At the ML-r2SCAN+rVV10 level, Sc2Ni3ZnBi4 [P-4m2] shows a ΔE_f of -0.23 eV/atom.